# A fitted model's guesses for known or invented materials (not calculations)

ML-r²SCAN+rVV10 run on MgPb2Se3(10-3) surface (space group No. 11), from the bulk band edges finished: VBM depth below vacuum = 4.7 eV
ML-HSE06 run on Ag3Rh(PO4)2 (space group C2/m), (110) surface, from the bulk band edges finished: VBM depth below vacuum = 6.8 eV
ML-HSE06 run on CsNaB2H8(111) surface (space group No. 8), from the bulk band edges finished: VBM depth below vacuum = 7.8 eV
ML-r²SCAN run on VK2O2F3(001) surface (space group No. 62), from the bulk band edges finished: VBM depth below vacuum = 5.8 eV
ML-HSE06 run on MgMn2Ga2O8 (space group Imm2), (211) surface, from the bulk band edges finished: VBM depth below vacuum = 8.1 eV
ML-HSE06 run on zinc antimonate(21-31) surface (space group No. 162), from the bulk band edges finished: VBM depth below vacuum = 9.1 eV
ML-r²SCAN run on NbBiK2O6(21-31) surface (space group No. 148), from the bulk band edges finished: VBM depth below vacuum = 5.8 eV
ML-HSE06 run on CuRbCs4Sb2(0001) surface (space group No. 166), from the bulk band edges finished: VBM depth below vacuum = 1.9 eV
ML-r²SCAN+rVV10 run on Ga5Pa3Zr2Br18N12(101) surface (space group No. 62), from the bulk band edges finished: VBM depth below vacuum = 6.1 eV
ML-HSE06 run on diuranium pentoxide(001) surface (space group No. 4), from the bulk band edges finished: VBM depth below vacuum = 6.8 eV
ML-r²SCAN+U run on CdTl3Mn4F13(012) surface (space group No. 51), from the bulk band edges finished: VBM depth below vacuum = 5.6 eV
ML-r²SCAN run on RuKON4H(010) surface (space group No. 2), from the bulk band edges finished: VBM depth below vacuum = 3.8 eV
ML-HSE06 run on Bi2OS2(010) surface (space group No. 72), from the bulk band edges finished: VBM depth below vacuum = 5.5 eV
ML-HSE06 run on AlLuCO(10-10) surface (space group No. 186), from the bulk band edges finished: VBM depth below vacuum = 4.2 eV
ML-HSE06 run on Al4GeO4(100) surface (space group No. 205), from the bulk band edges finished: VBM depth below vacuum = 6.6 eV
ML-HSE06 run on La2Se3 (space group I-42d), (101) surface, from the bulk band edges finished: VBM depth below vacuum = 5.4 eV
ML-r²SCAN run on RuInBa2O6(001) surface (space group No. 12), from the bulk band edges finished: VBM depth below vacuum = 4.3 eV
ML-HSE06 run on SrZnCrAs2O8(-111) surface (space group No. 2), from the bulk band edges finished: VBM depth below vacuum = 5.9 eV
ML-r²SCAN+rVV10 run on LaY2In3Te6 (space group C2/m), (131) surface, from the bulk band edges finished: VBM depth below vacuum = 3.5 eV
ML-r²SCAN run on VCd8Li3S12(201) surface (space group No. 81), from the bulk band edges finished: VBM depth below vacuum = 6.1 eV
ML-r²SCAN run on NaCu4Si3W3S13(011) surface (space group No. 19), from the bulk band edges finished: VBM depth below vacuum = 5.2 eV
ML-HSE06 run on Ba5OS4(01-15) surface (space group No. 166), from the bulk band edges finished: VBM depth below vacuum = 4.6 eV
ML-HSE06 run on Mo2InCsO8(10-10) surface (space group No. 164), from the bulk band edges finished: VBM depth below vacuum = 10.0 eV
ML-HSE06 run on Ta2MnAlSb3IrOs(2-10) surface (space group No. 2), from the bulk band edges finished: VBM depth below vacuum = 4.8 eV
ML-HSE06 run on GaMn3O6(111) surface (space group No. 206), from the bulk band edges finished: VBM depth below vacuum = 7.0 eV
ML-HSE06 run on Sn4Cd4Rb2K3Cs3(100) surface (space group No. 8), from the bulk band edges finished: VBM depth below vacuum = 2.0 eV
ML-HSE06 run on red lead(100) surface (space group No. 55), from the bulk band edges finished: VBM depth below vacuum = 6.3 eV
ML-HSE06 run on silver thioarsenate(211) surface (space group No. 215), from the bulk band edges finished: VBM depth below vacuum = 6.1 eV
ML-r²SCAN+U run on W7MnSi16O48(10-1) surface (space group No. 5), from the bulk band edges finished: VBM depth below vacuum = 5.6 eV
ML-HSE06 run on NaSi2(AsO4)3 (space group R-3), (10-11) surface, from the bulk band edges finished: VBM depth below vacuum = 9.5 eV
ML-HSE06 run on SiSeS (space group P21/c), (100) surface, from the bulk band edges finished: VBM depth below vacuum = 6.8 eV
ML-r²SCAN run on SnMgSi4O10(100) surface (space group No. 130), from the bulk band edges finished: VBM depth below vacuum = 6.5 eV